This document contains no calculations or measurements, only machine-learned estimates of what each named method would give. Some random noise has been added.

Modelling the vacancy-dopant cluster Ge2N2V in diamond cubic Si (Fd-3m) (remark: all defects neutral) with surrogate HSE06, one finds that the overall binding energy is about 6.13 eV.
Within the surrogate HSE06 approximation, the total cluster binding energy for a cluster of two Si and two As substituted next to a vacancy in diamond-cubic germanium (remark: all defects neutral) takes the value 2.8 eV.
Turning to the complex formed when a single Pt interstitial joins a complex of one vacancy and two N on adjoining lattice sites in Ge, the surrogate HSE06 interstitial detachment energy (cost of moving the added interstitial far from the cluster, all species neutral) amounts to 2.8 eV.
The surrogate HSE06 number for the interstitial trapping energy of the Al interstitial attached to a vacant site bordered by one P in substitutional positions in diamond-cubic germanium (remark: all defects neutral) is about 5.1 eV.
The short answer is that the surrogate HSE06 E_bind (neutral pair from neutral constituents, positive if bound) for interstitial Mo next to interstitial Ti in diamond-cubic Ge (Fd-3m) is 1.5 eV.
For the binding energy (positive if they attract) (between neutral defects) for a defect pair of a P substitutional on Si and a La substitutional on Ge in zinc-blende SiGe (F-43m, long-range-ordered alloy), the surrogate HSE06 value is 2.06 eV.
In the surrogate HSE06 description of a complex of substitutional F on the Ge site and a Ge vacancy (F_Ge–V_Ge) in zinc-blende SiGe (an ordered alloy), the E_bind (neutral pair from neutral constituents, positive = bound) is 2.16 eV.
Evaluating the binding energy of the complex (neutral defects, isolated defects minus complex) for the Pt_Ge–Ag_Ge center in diamond-cubic Ge (#227) with surrogate HSE06 gives 0.29 eV.
Question: For In on a lattice site neighboring Ti on a lattice site (In$_\text{Ge}$–Ti$_\text{Ge}$) in diamond-cubic germanium, what is the binding energy (positive if they attract) (between neutral defects) in surrogate HSE06? Answer: 0.33 eV.
For the stepwise interstitial binding energy for Mn at an interstitial site added to the dopant-decorated vacancy NV in diamond cubic Si (Fd-3m) (remark: all defects neutral), the surrogate HSE06 value is 3.4 eV.
With surrogate HSE06, the pair binding energy for neutral defects (isolated defects minus complex) for interstitial Mn next to interstitial O in diamond-cubic Ge (Fd-3m) is 0.7 eV.
Surrogate HSE06 predicts the binding energy (positive if they attract) (between neutral defects) for an interstitial F atom next to a Be substitutional on Si in zinc-blende SiGe (ordered alloy structure) to be 1.6 eV.
